Estimates from a network trained on simulations for known or invented materials (not calculations):

Hf3Zn2 (221) surface in P42/mnm; ML-r2SCAN; work function Φ 3.95 eV